Values estimated by a neural network for materials that may not exist:

With ML-DFT-r2SCAN, we obtain for the (110) surface of AgBi2TaO4(MgO3)2 (P-1) a valence band maximum below the vacuum level of 6.05 eV.

With ML-DFT-r2SCAN, we obtain for ZrAl₃ on an AlAs (110) substrate an interfacial energy of 1.18 J/m².

Calculations on NbK₄P₂O₉ (Pna2₁) with ML-r²SCAN+rVV10 yield a hole effective mass of 13.1 m₀.

Calculations on Au₁₀Pd₂Sr (Fmmm) with ML-DFT-r2SCAN yield a free-carrier plasma frequency of 4.77 eV.

Calculations on C12H8N4TiO2 (P21/c) with ML-r²SCAN+rVV10 yield an enthalpy of formation of -0.24 eV/atom.

With ML-r²SCAN with HSE06 band edges, we obtain for W₅Si₃ on an InP (100) substrate (remark: this method failed a lab check) a Schottky barrier to the conduction band of 0.38 eV.

Calculations on the (112) surface of Pt5CdFe (P4/mmm) with ML-DFT-r2SCAN yield a workfunction of 5.10 eV.

With ML-r²SCAN+U, we obtain for Ag₃CrV₂NbO₁₀ (P312) (remark: without LO-TO splitting) a highest phonon wavenumber at q = 0 (without LO–TO splitting) of 829 cm^-1.

Calculations on YTmAgTe6 (P4/mcc) with ML-DFT-r2SCAN yield a room-temperature resistivity of 47 μΩ·cm.

With ML-DFT-r2SCAN, we obtain for GaSc₃O₆ (Ia-3) a bulk modulus of 187 GPa.

Calculations on ordered Ge₀.₄Sn₀.₆Cd₀.₂Zn₀.₈ (P-4m2) with ML-DFT-r2SCAN yield a free-carrier plasma frequency of 5.77 eV.

With ML-r²SCAN+rVV10 with HSE06 band edges, we obtain for Cu (100) [Fm-3m]/YScO₃ (001) [Pnma] (remark: this method failed a lab check) a Schottky barrier to the conduction band of 3.10 eV.